Estimates for ideal, clean interfaces

Calculations on Fm-3m PbS(110) on P-4m2 InGaAs2(001) [zincblende (100)] with estimated r2SCAN+rVV10 yield a work of separation of 0.75 J/m².
Calculations on a film of YbIn (111) on ThIr5 (11-21) with estimated r2SCAN+rVV10 yield a work of separation of 3.45 J/m².
Calculations on a film of rhenium (0001) on neodymium gallate (110) with estimated r2SCAN+rVV10 (remark: this method failed a lab check: work of separation) yield a work of separation of 1.76 J/m².
Calculations on a Cu3Au (111) coating on scheelite-structured hafnium germanate (001) with estimated r2SCAN+rVV10 (remark: this method failed a lab check: a work of adhesion's change between two substrates) yield a work of separation of 0.76 J/m².
With estimated r2SCAN+rVV10, we obtain for a film of ditantalum boride (001) on Ba3TiS5 (001) (remark: this method failed a lab check: work of separation) a work of separation of 1.6 J/m².
With estimated r2SCAN+rVV10, we obtain for a copper (111) coating on Re-terminated rhenium diboride-structured rhenium diboride (0001) (remark: this method has passed no lab check, and failed one on pairs that react) a work of separation of 4.06 J/m².
With estimated r2SCAN+rVV10, we obtain for a film of tetragonal yttrium disilicide (001) on LaRh2 (111) a work of separation of 3.31 J/m².
With estimated r2SCAN+rVV10, we obtain for a film of dimolybdenum boride (101) on zirconium dihydride (101) a work of separation of 3.34 J/m².
With estimated r2SCAN+rVV10, we obtain for a film of platinum (100) on neodymium orthoborate (101) (remark: this method failed a lab check: work of separation) a work of separation of 1.06 J/m².
Calculations on a film of iridium (100) on LaPd3 (111) with estimated r2SCAN+rVV10 yield a work of separation of 3.73 J/m².
Calculations on Sr(111) on LaPO4(010) (monazite structure) with estimated r2SCAN+rVV10 (remark: this method failed a lab check: a work of adhesion's change between two substrates) yield a work of separation of 0.59 J/m².
Calculations on a film of Pd4Se (110) on vanadium aluminum carbide (0001) with estimated r2SCAN+rVV10 yield a work of separation of 5.09 J/m².
Calculations on a film of chromium germanium telluride (0001) on lanthanum oxysulfide (0001) with estimated r2SCAN+rVV10 yield a work of separation of 0.46 J/m².
Calculations on a film of holmium (0001) on tetragonal hafnium oxide (001) with estimated r2SCAN+rVV10 (remark: this method failed a lab check: work of separation) yield a work of separation of 2.19 J/m².
With estimated r2SCAN+rVV10, we obtain for a film of Co2FeGa (100) on monoclinic alumina (100) (remark: this method failed a lab check: work of separation) a work of separation of 1.12 J/m².
With estimated r2SCAN+rVV10, we obtain for a film of lanthanum oxysulfide (0001) on rhombohedral indium monoselenide (0001) a work of separation of 0.39 J/m².
Calculations on Fm-3m NaBr(110) on P4/nmm LaOF(001) with estimated r2SCAN+rVV10 yield a work of separation of 0.79 J/m².
Calculations on a film of magnesium fluoride (110) on lead selenide (110) with estimated r2SCAN+rVV10 yield a work of separation of 0.3 J/m².
With estimated r2SCAN+rVV10, we obtain for a film of GaO2H (100) on silicon carbide (110) (F-43m) a work of separation of 4.01 J/m².
Calculations on a film of calcium hydride (001) on c-BN (110) with estimated r2SCAN+rVV10 yield a work of separation of 1.26 J/m².
With estimated r2SCAN+rVV10, we obtain for a film of PtSn (10-10) on YZn (100) a work of separation of 2.72 J/m².
Calculations on Pm-3m ZrRh3(100) on Fd-3m ZnAl2O4(100) with estimated r2SCAN+rVV10 (remark: this method failed a lab check: work of separation) yield a work of separation of 3.11 J/m².
With estimated r2SCAN+rVV10, we obtain for a film of silicon (100) on antimony triiodide (0001) a work of separation of 0.7 J/m².
With estimated r2SCAN+rVV10, we obtain for a film of barium bromide (001) on thallium bismuth sulfide (0001) a work of separation of 0.28 J/m².
Calculations on a film of Ru2Si (001) on copper indium sulfide (103) with estimated r2SCAN+rVV10 (remark: this method failed a lab check: work of separation) yield a work of separation of 2.41 J/m².
With estimated r2SCAN+rVV10, we obtain for a film of copper (111) on hafnium dihydride (112) a work of separation of 2.61 J/m².
Calculations on P213 ZrOS(110) on Cmce P(010) with estimated r2SCAN+rVV10 yield a work of separation of 0.3 J/m².
Calculations on a film of tantalum (100) on Zr9S2 (001) with estimated r2SCAN+rVV10 yield a work of separation of 3.85 J/m².
With estimated r2SCAN+rVV10, we obtain for a film of Hf5Si3 (10-10) on hafnium monosilicide (001) a work of separation of 3.36 J/m².
Calculations on a film of ruthenium (10-11) on Co2MnGa (100) with estimated r2SCAN+rVV10 yield a work of separation of 5.66 J/m².
With estimated r2SCAN+rVV10, we obtain for a film of cadmium (10-11) on YbHg (100) a work of separation of 1.92 J/m².
With estimated r2SCAN+rVV10, we obtain for a film of niobium ditelluride (10-1) on platinum (111) a work of separation of 1.65 J/m².